Estimated by a model fitted to DFT

[ML-predicted DFT-HSE06] wurtzite GaN (space group P63mc), As on Ga's site next to interstitial Cl: pair binding energy for (As(Ga)–Cl(i)) (q = +2) formed from As(Ga) (q = +2) + Cl(i) (q = 0) (positive if bound) = 0.25 eV